Estimates, from a fitted model

# ML-estimated band-gap energy [eV]; ML-estimated ΔH_f [eV/atom]
RbTaCu2S4 2.7 -1.0
Ag0.1Pb0.9Se 0.39 -0.47
CrTlTe2 0.08 -0.38
Cu3CsF7 3.3 -2.1
Er2SrSe4 (No. 62) 2.3 -2.2
Sn2SbS1.27Se0.73I3 (Cmcm) 1.5 -0.39
Zr0.58Cd0.42O2 3.9 -2.7
KCa7N5 1.8 -0.8